These calculated values have been blurred a little, so none is exact

ferroelectric orthorhombic HfO2, complex of Ta substituting for Hf and a H interstitial | approximate HSE06 | association energy for Ta_Hf(-2) + H_i(-1) → Ta_Hf–H_i(-3): 0.8 eV